Machine-learning estimates, not calculations

| Compound | Method | Work of separation per unit area [J/m²] |
|---|---|---|
| P4₂/mnm CrO₂(100) grown on Pm-3m ScPt₃(100) | ML-estimated r2SCAN+rVV10 | 2.61 |
| P6₃mc GaN(10-10) grown on R-3 MgPdF₆(01-12) | ML-estimated r2SCAN+rVV10 | 1.16 |